Surrogate-model predictions

Task: estimate the ML-estimated r2SCAN+rVV10 result for the Cr(110)/CuAlS<sub>2</sub>(110) interface (remark: this method failed a lab check: work of separation).
Answer: separation work 2.04 J/m^2

Task: estimate the ML-estimated r2SCAN+rVV10 result for the Cr<sub>2</sub>AlC(0001)/Ba<sub>5</sub>Nb<sub>4</sub>O<sub>15</sub>(0001) interface (remark: this method failed a lab check: work of separation).
Answer: separation work 0.61 J/m^2

Q: What does ML-estimated r2SCAN+rVV10 give for F-43m NiMnSb(110) on Pnma PtSi(100)?
A: The separation work is 2.38 J/m^2.

Q: What does ML-estimated r2SCAN+rVV10 give for the TbHg(111)/6H SiC(0001)A interface (remark: this method failed a lab check: work of separation)?
A: The separation work is 3.62 J/m^2.

Task: estimate the ML-estimated r2SCAN+rVV10 result for Im-3m K(100) on Fd-3m LaNi2(100).
Answer: separation work 0.74 J/m^2

Q: What does ML-estimated r2SCAN+rVV10 give for Fm-3m Pt(111) on Ima2 Ca2Ga2O5(010) (remark: this method failed a lab check: work of separation)?
A: The separation work is 1.61 J/m^2.

Task: estimate the ML-estimated r2SCAN+rVV10 result for P6/mmm CoSn(20-21) on P-31c Ti3O(10-10).
Answer: separation work 3.14 J/m^2

Task: estimate the ML-estimated r2SCAN+rVV10 result for I4/mmm TiAl3(001) on Fm-3m CoSi2(111).
Answer: separation work 3.33 J/m^2

Task: estimate the ML-estimated r2SCAN+rVV10 result for the LiI(110)/TlSbTe<sub>2</sub>(01-12) interface.
Answer: separation work 0.26 J/m^2

Task: estimate the ML-estimated r2SCAN+rVV10 result for Fm-3m Co(110) on Pm-3m RuAl(110).
Answer: separation work 4.26 J/m^2

Task: estimate the ML-estimated r2SCAN+rVV10 result for Fd-3m ScNi2(100) on P42/mnm FeF2(001) (remark: this method failed a lab check: work of separation).
Answer: separation work 3.27 J/m^2

Task: estimate the ML-estimated r2SCAN+rVV10 result for the Sr<sub>2</sub>NBr(0001)/hexagonal ZnS(0001)B interface.
Answer: separation work 0.25 J/m^2

Q: What does ML-estimated r2SCAN+rVV10 give for the VB(010)/V<sub>2</sub>B<sub>3</sub>(010) interface?
A: The separation work is 8.33 J/m^2.

Task: estimate the ML-estimated r2SCAN+rVV10 result for the Ti(10-11)/AlB2-type YSi<sub>2</sub>(11-20) interface.
Answer: separation work 3.1 J/m^2

Q: What does ML-estimated r2SCAN+rVV10 give for the BaAg<sub>5</sub>(10-10)/AgInSe<sub>2</sub>(110) interface (remark: this method failed a lab check: work of separation)?
A: The separation work is 1.5 J/m^2.

Q: What does ML-estimated r2SCAN+rVV10 give for the Mo<sub>3</sub>Al<sub>2</sub>C(110)/CoGa(110) interface?
A: The separation work is 3.48 J/m^2.

Q: What does ML-estimated r2SCAN+rVV10 give for the V<sub>3</sub>Sn(100)/MgTe<sub>2</sub>(100) interface (remark: this method failed a lab check: work of separation)?
A: The separation work is 2.19 J/m^2.

Q: What does ML-estimated r2SCAN+rVV10 give for Zr(0001) bonded to Al<sub>2</sub>O<sub>3</sub>(01−12) (corundum structure) (remark: this method failed a lab check: a work of adhesion's change between two substrates)?
A: The ideal work of separation (W<sub>sep</sub>) is 2.15 J/m^2.

Task: estimate the ML-estimated r2SCAN+rVV10 result for P63/mcm Sc5Ge3(10-10) on Fd-3m ZnAl2O4(110) (remark: this method failed a lab check: work of separation).
Answer: separation work 2.46 J/m^2

Q: What does ML-estimated r2SCAN+rVV10 give for the BaNbO<sub>3</sub>(100)/LaSF(101) interface (remark: this method failed a lab check: work of separation)?
A: The separation work is 1.37 J/m^2.

Task: estimate the ML-estimated r2SCAN+rVV10 result for the In(110)/Pd<sub>4</sub>S(001) interface.
Answer: separation work 3.23 J/m^2

Task: estimate the ML-estimated r2SCAN+rVV10 result for the SrPd<sub>2</sub>(111)/TiSe<sub>2</sub>(0001) interface.
Answer: separation work 1.49 J/m^2

Task: estimate the ML-estimated r2SCAN+rVV10 result for BaHCl(001) on a K2PtCl6(100) substrate.
Answer: separation work 0.18 J/m^2

Task: estimate the ML-estimated r2SCAN+rVV10 result for Ce(111) on Ta-ended Ta2N(0001) (ε-Fe2N structure) (remark: this method has passed no lab check, and failed one on pairs that react).
Answer: ideal work of separation (W<sub>sep</sub>) 3.48 J/m^2

Task: estimate the ML-estimated r2SCAN+rVV10 result for Os(0001) bonded to PtSi(111) (MnP type) (remark: this method has passed no lab check, and failed one on pairs that react).
Answer: ideal work of separation (W<sub>sep</sub>) 3.75 J/m^2

Task: estimate the ML-estimated r2SCAN+rVV10 result for the HfGe<sub>2</sub>(021)/PtSn(10-10) interface.
Answer: separation work 1.53 J/m^2

Q: What does ML-estimated r2SCAN+rVV10 give for the V<sub>2</sub>MoO<sub>8</sub>(010)/hexagonal CdS(10-10) interface?
A: The separation work is 0.76 J/m^2.

Q: What does ML-estimated r2SCAN+rVV10 give for Ca(111) bonded to Ta<sub>2</sub>O<sub>5</sub>(100) (B-type pentoxide type) (remark: this method failed a lab check: a work of adhesion's change between two substrates)?
A: The ideal work of separation (W<sub>sep</sub>) is 1.82 J/m^2.

Task: estimate the ML-estimated r2SCAN+rVV10 result for the Nb<sub>2</sub>O<sub>5</sub>(100)/SrZn<sub>2</sub>As<sub>2</sub>(0001) interface.
Answer: separation work 0.65 J/m^2

Q: What does ML-estimated r2SCAN+rVV10 give for the W<sub>2</sub>C(111)/Na(110) interface?
A: The separation work is 1.54 J/m^2.

Task: estimate the ML-estimated r2SCAN+rVV10 result for the Pd<sub>3</sub>B(001)/ZrB<sub>12</sub>(100) interface.
Answer: separation work 3.27 J/m^2

Q: What does ML-estimated r2SCAN+rVV10 give for the ScRh<sub>3</sub>(110)/ErNiSb(110) interface (remark: this method failed a lab check: work of separation)?
A: The separation work is 3.3 J/m^2.